Crystal & Space group & Functional & CBM effective mass [mₑ] \\
\hline
F$_5$K$_2$Ni & P2$_1$, monoclinic & ML-r2SCAN+U & 14.7 \\
CaGeS$_2$ & P2$_1$/m, monoclinic & ML-r2SCAN+rVV10 & 0.28 \\
Al$_2$O$_{12}$PbSb$_2$Sr$_3$ & Imm2, orthorhombic & ML-r2SCAN & 0.50 \\
C$_5$H$_4$ClNO$_2$ & P2$_1$/c, monoclinic & ML-r2SCAN+rVV10 & 5.2 \\
As$_4$Ga$_4$HgTe & P1, triclinic & ML-r2SCAN+rVV10 & 0.053 \\
C$_{16}$H$_{28}$MnN$_{10}$O$_{10}$ & C2, monoclinic & ML-r2SCAN+rVV10 & 14.8 \\
BrCuO$_2$Sr & Cmcm, orthorhombic & ML-r2SCAN & 1.85 \\
Cl$_6$H$_8$P$_2$Pd & Fm$\bar{3}$m, cubic & ML-r2SCAN+rVV10 & 0.58 \\
Na$_2$O$_2$S$_2$U & C2/m, monoclinic & ML-r2SCAN & 9.3 \\
H$_{12}$N$_{14}$O$_5$ & P$\bar{1}$, triclinic & ML-r2SCAN+rVV10 & 14.7 \\
AsLaO$_6$Zr & P312, trigonal & ML-r2SCAN & 0.83 \\
ClSY & Pmmn, orthorhombic & ML-r2SCAN+rVV10 & 1.00 \\
Be3AlPON4 & P-43m & ML-r2SCAN+rVV10 & 0.47 \\
Mg2Ni5SnPt2O13 & I41/a & ML-r2SCAN+U & 1.21 \\
O$_8$Pb$_2$Pt$_3$ & C2/m, monoclinic & ML-r2SCAN+rVV10 & 1.12 \\
BaO$_8$PuV$_2$ & C2/m, monoclinic & ML-r2SCAN & 15.6 \\
BeBr$_2$F$_2$S$_2$Zr & P$\bar{1}$, triclinic & ML-r2SCAN+rVV10 & 2.57 \\
AlBiCa$_2$O$_{12}$Sc$_2$ & P2$_1$, monoclinic & ML-r2SCAN & 1.89 \\
C$_{22}$H$_{30}$P$_{12}$NiO$_8$ & P$\bar{1}$, triclinic & ML-r2SCAN+rVV10 & 13.3 \\
AsKRb$_2$ & P6$_3$/mmc, hexagonal & ML-r2SCAN+rVV10 & 0.164 \\
CdF$_{14}$PuSr$_3$Zn & P$\bar{1}$, triclinic & ML-r2SCAN+U & 37 \\
CuGeKS$_3$ & C2/c, monoclinic & ML-r2SCAN+rVV10 & 0.63 \\
Y4Zn3In2S12 & P43212 & ML-r2SCAN+rVV10 & 0.38 \\
Cu$_2$Te$_4$TiZn & I$\bar{4}$2m, tetragonal & ML-r2SCAN+rVV10 & 1.27 \\
CaCo$_3$IrO$_{15}$Ti$_4$ & P$\bar{1}$, triclinic & ML-r2SCAN+U & 7.4 \\
AgY2F7 & Cmm2 & ML-r2SCAN & 0.74 \\
AlGaSc$_4$Se$_9$ & I4/m, tetragonal & ML-r2SCAN+rVV10 & 0.41 \\
Cl$_8$Hg$_2$PtTl$_2$ & C2/m, monoclinic & ML-r2SCAN+rVV10 & 1.06 \\
Cl$_4$RaSr & I4$_1$/amd, tetragonal & ML-r2SCAN+U+rVV10 & 0.44 \\
CrO$_7$PY$_2$ & Imma, orthorhombic & ML-r2SCAN+U & 2.00 \\
Al6Hg2Ge3Se2S9 & P-4m2 & ML-r2SCAN & 0.36 \\
calcium orthostannate & Pbam, orthorhombic & ML-r2SCAN & 0.41 \\